Estimates for ideal, clean interfaces

{"compound": "TaC (100)/LaH2 (110) junction", "method": "ML-r2SCAN+rVV10", "work of separation per unit area [J/m2]": 1.4}
{"compound": "CuPN2 (101)/tetragonal BaTiO3 (100) junction", "method": "ML-r2SCAN+rVV10", "work of separation per unit area [J/m2]": 1.3}
{"compound": "Tm (10-10)/CuBSe2 (101) junction", "method": "ML-r2SCAN+rVV10", "remark": "this method failed a lab check: work of separation", "work of separation per unit area [J/m2]": 2.8}
{"compound": "hexagonal NbN (10-10)/LaS (100) junction", "method": "ML-r2SCAN+rVV10", "work of separation per unit area [J/m2]": 2.2}